Surrogate-model predictions for possibly hypothetical materials (not first-principles results)

ML-r²SCAN with HSE06 band edges gives Bi on P's site in AgPS2 (C2/c) (remark: further charges may be stable) a transition level above valence band (0/-1) of 1.8 eV.

ML-DFT-HSE06 predicts that an arsenic substitutional on selenium in monoclinic Ba2B4Se13 (P2_1/c) (remark: further charges may be stable) has a transition level above valence band (0/-1) of 0.8 eV.

ML-DFT-HSE06 gives an iron substitutional on bismuth in cubic BiCa3N (Pm-3m) (remark: further charges may be stable) a transition level above valence band (0/-1) of 0.5 eV.

ML-DFT-HSE06 predicts that N on O's site in GdNb3O6 (P6322) (remark: further charges may be stable) has a transition level above valence band (0/-1) of 0.1 eV.

ML-r²SCAN with HSE06 band edges predicts that a phosphorus substitutional on sulfur in orthorhombic MgTb2S4 (Cmc2_1) (remark: further charges may be stable; 4f levels left out) has a transition level above valence band (0/-1) of 0.9 eV.

ML-DFT-HSE06 gives the oxygen self-interstitial in orthorhombic BeKAsO4 (Pna2_1) (remark: further charges may be stable) a transition level above valence band (0/-1) of 3.4 eV.

ML-r²SCAN with HSE06 band edges gives a lithium substitutional on cadmium in cubic BeCd3S4 (P-43m) (remark: further charges may be stable) a transition level above valence band (0/-1) of 0.5 eV.

ML-r²SCAN with HSE06 band edges gives K on H's site in C4H6N6O (Cc) (remark: further charges may be stable) a transition level above valence band (0/-1) of 4.3 eV.